Predictions of a model fitted to DFT for possibly hypothetical materials (not first-principles results)

Task: estimate the ML-r²SCAN+rVV10 with HSE06 band edges result for Imm2 Cu2GeTe3(010) on C2/c V2Se9(110) (remark: this method failed a lab check).
Answer: Schottky barrier to the conduction band 0.77 eV

Task: estimate the ML-r2SCAN meta-GGA result for hexagonal Fe1 Ta4 Ti9 (space group No. 194).
Answer: elastic shear modulus 52 GPa

Task: estimate the ML-r2SCAN meta-GGA result for NaGdSr38Se8S32 (space group P1).
Answer: elastic shear modulus 30.8 GPa

Task: estimate the ML-r²SCAN with HSE06's shift result for amorphous 48.1Ta<sub>2</sub>O<sub>5</sub>–51.9GeO<sub>2</sub> (mol%) (remark: a learned potential made the glass; this method failed a lab check).
Answer: predicted optical band gap E<sub>g</sub> from the Tauc plot 4.91 eV